Surrogate-model predictions (not calculations)

With ML-r2SCAN+rVV10, we obtain for BiScS3 (R3m, #160) a shear modulus of 23.5 GPa. With ML-r2SCAN meta-GGA, we obtain for Nb4CoSi9Ir3Pd3 (P-3m1) a shear modulus of 81 GPa. With ML-r2SCAN+rVV10, we obtain for Bi2SnSe4 (C2/m, #12) a shear modulus of 17.1 GPa. With ML-r2SCAN meta-GGA, we obtain for Nb15SiB16 (P-3m1) a shear modulus of 200 GPa. With ML-r2SCAN meta-GGA, we obtain for Tb2Zn6Co9Ni3Ge2 (Cm, #8) a shear modulus of 57 GPa. Calculations on Na2TiN2 (P-3m1, #164) with ML-DFT-LDA yield a shear modulus of 31.4 GPa. Calculations on Ga3Hg3As3Se2S (Amm2, #38) with ML-r2SCAN+rVV10 yield a shear modulus of 23.4 GPa. With ML-r2SCAN+rVV10, we obtain for Li9Al2V3Se14 (I-4, #82) a shear modulus of 9.3 GPa. With ML-r2SCAN meta-GGA, we obtain for Ta9WRe3Ir2 (I4mm, #107) a shear modulus of 128 GPa. With ML-r2SCAN meta-GGA, we obtain for CsLi17Nb18O36 (P-3m1, #164) a shear modulus of 90 GPa. With ML-r2SCAN+rVV10, we obtain for In15Sn2GeSb9Te3 (P1, #1) a shear modulus of 20.1 GPa. Calculations on Sc2Cu2Sn (P4/mbm, #127) with ML-r2SCAN meta-GGA yield a shear modulus of 51 GPa. Calculations on AlIrTe2 (P-3m1, #164) with ML-DFT (PBEsol) yield a shear modulus of 33.3 GPa. With ML-r2SCAN meta-GGA, we obtain for NbRuMo2 (P4/mmm) a shear modulus of 97 GPa. With ML-r2SCAN meta-GGA, we obtain for Ra8Sr4Sn3N12 (P42/mmc, #131) a shear modulus of 26.8 GPa. With ML-r2SCAN meta-GGA, we obtain for ScMgCuAu (F-43m, #216) a shear modulus of 40.0 GPa. With ML-DFT (PBEsol), we obtain for Sc2TiO5 (P21/c, #14) a shear modulus of 61 GPa. With ML-r2SCAN meta-GGA, we obtain for Gd3Cr2Ni7 (R-3m, #166) a shear modulus of 54 GPa. Calculations on BaSc12Ni9Sn2P6 (P-3m1) with ML-r2SCAN meta-GGA yield a shear modulus of 52 GPa. Calculations on NdZnPO (P63mc, #186) with ML-r2SCAN meta-GGA yield a shear modulus of 55 GPa. With ML-r2SCAN meta-GGA, we obtain for SrV2Ga6 (Immm, #71) a shear modulus of 50 GPa. With ML-r2SCAN+rVV10, we obtain for HgS2 (R3c, #161) a shear modulus of 10.4 GPa. With ML-r2SCAN+U, we obtain for CuHg(SeO3)2 (P21/c) a shear modulus of 16.6 GPa. With ML-r2SCAN meta-GGA, we obtain for Mg3WN4 (P-43m, #215) a shear modulus of 69 GPa. Calculations on Na2AlSn3Bi2 (P21/c, #14) with ML-r2SCAN+rVV10 yield a shear modulus of 13.8 GPa. Calculations on Ti3C2O (C2/m, #12) with ML-r2SCAN meta-GGA yield a shear modulus of 177 GPa. With ML-r2SCAN+rVV10, we obtain for AsH (C2/m, #12) a shear modulus of 8.7 GPa. Calculations on TaMo3Mn8 (P3m1) with ML-r2SCAN meta-GGA yield a shear modulus of 104 GPa. Calculations on Ir2Pt4In2B (I4/mmm, #139) with ML-r2SCAN meta-GGA yield a shear modulus of 65 GPa. With ML-r2SCAN meta-GGA, we obtain for Ca4Ga7Fe12Sb (P-3m1, #164) a shear modulus of 43.3 GPa. Calculations on LaAuGa3 (I4mm, #107) with ML-r2SCAN meta-GGA yield a shear modulus of 41.6 GPa. With ML-r2SCAN+rVV10, we obtain for C10H9CdNbO8 (P-1, #2) a shear modulus of 11.3 GPa.